Surrogate-model predictions

compound  method  remark  result
Pm-3m ThTe(110) on P-421c Pd4Se(001)  ML-r²SCAN+rVV10  -  work of separation per unit area 3.58 J/m^2
P-3m1 AgScSe2(0001) on P63/mmc WSe2(0001)  ML-r²SCAN+rVV10  -  work of separation per unit area 0.6 J/m^2
cubic ZnS (111)A covered by Ni$_2$In$_3$ (0001)  ML-r²SCAN+rVV10  this method failed a lab check: work of separation  work of separation per unit area 1.29 J/m^2
YGe (010) covered by V (110)  ML-r²SCAN+rVV10  -  work of separation per unit area 3.5 J/m^2
I4/mcm Co2B(101) on I4/m Zr5Te4(110)  ML-r²SCAN+rVV10  -  work of separation per unit area 2.25 J/m^2
TbZn (111) covered by Ni$_3$P (101)  ML-r²SCAN+rVV10  -  work of separation per unit area 3.46 J/m^2
Pna21 LiB3O5(210) on R-3 CaPdF6(01-12)  ML-r²SCAN+rVV10  -  work of separation per unit area 0.6 J/m^2
Ti$_3$AlN (100) covered by YGe (001)  ML-r²SCAN+rVV10  -  work of separation per unit area 2.3 J/m^2
SiS$_2$ (100) covered by TiIr$_3$ (111)  ML-r²SCAN+rVV10  this method failed a lab check: work of separation  work of separation per unit area 1.74 J/m^2
PbF$_2$ (111) covered by Ta$_2$O$_5$ (100)  ML-r²SCAN+rVV10  -  work of separation per unit area 1.19 J/m^2
P63/mmc Ta2AlC(0001) on R-3m LaCuO2(11-20)  ML-r²SCAN+rVV10  this method failed a lab check: work of separation  work of separation per unit area 1.71 J/m^2
BaBr$_2$ (001) covered by Pm (0001)  ML-r²SCAN+rVV10  this method failed a lab check: work of separation  work of separation per unit area 0.91 J/m^2
Hf (10$\bar{1}$0) covered by In (110)  ML-r²SCAN+rVV10  -  work of separation per unit area 2.55 J/m^2
P21/c MoO2(100) on P42/m La2Pd2O5(110)  ML-r²SCAN+rVV10  this method failed a lab check: work of separation  work of separation per unit area 1.67 J/m^2
Pnma IrGe(001) on Fm-3m MgO(100)  ML-r²SCAN+rVV10  this method failed a lab check: work of separation  work of separation per unit area 0.91 J/m^2
AcOCl (001) covered by In (110)  ML-r²SCAN+rVV10  this method failed a lab check: work of separation  work of separation per unit area 0.25 J/m^2
P42/m La2Pd2O5(110) on Fd-3m ZnAl2O4(111)  ML-r²SCAN+rVV10  -  work of separation per unit area 2.96 J/m^2
W$_5$Si$_3$ (100) covered by Ni (110)  ML-r²SCAN+rVV10  -  work of separation per unit area 3.73 J/m^2
NbIr (101) covered by V$_3$B$_2$ (201)  ML-r²SCAN+rVV10  -  work of separation per unit area 5.09 J/m^2
NbTe$_4$ (100) covered by Co$_2$MnSi (110)  ML-r²SCAN+rVV10  -  work of separation per unit area 1.41 J/m^2
AlSb (110) covered by WC (11$\bar{2}$0)  ML-r²SCAN+rVV10  this method failed a lab check: work of separation  work of separation per unit area 2.14 J/m^2
RbH (100) covered by ZnGa$_2$O$_4$ (100)  ML-r²SCAN+rVV10  -  work of separation per unit area 1.41 J/m^2
Ti$_2$O$_3$ (11$\bar{2}$0) covered by RuB$_2$ (001)  ML-r²SCAN+rVV10  -  work of separation per unit area 2.97 J/m^2
Pa-3 PdAs2(100) on P4/mmm Ba2Nb5O9(001)  ML-r²SCAN+rVV10  -  work of separation per unit area 1.44 J/m^2
Cr$_3$C (001) covered by NbP (001)  ML-r²SCAN+rVV10  -  work of separation per unit area 4.9 J/m^2
La (111)/Ta-terminated ε-Fe2N-type Ta$_2$N (10$\bar{1}$1)  ML-r²SCAN+rVV10  this method has passed no lab check, and failed one on pairs that react  interface separation energy 3.29 J/m^2
Si (110) covered by LaOBr (001)  ML-r²SCAN+rVV10  -  work of separation per unit area 0.24 J/m^2
BaAl$_2$O$_4$ (0001) covered by Mg$_3$Sb$_2$ (0001)  ML-r²SCAN+rVV10  -  work of separation per unit area 1.63 J/m^2
WC (10$\bar{1}$1) covered by NiS (10$\bar{1}$1)  ML-r²SCAN+rVV10  -  work of separation per unit area 3.18 J/m^2
Ti$_3$InN (100) covered by TbMg (100)  ML-r²SCAN+rVV10  -  work of separation per unit area 2.62 J/m^2
Sm$_2$O$_2$Te (103) covered by TiO (201)  ML-r²SCAN+rVV10  this method failed a lab check: work of separation  work of separation per unit area 2.11 J/m^2
NbO$_2$ (100) covered by RbAgO (110)  ML-r²SCAN+rVV10  -  work of separation per unit area 0.45 J/m^2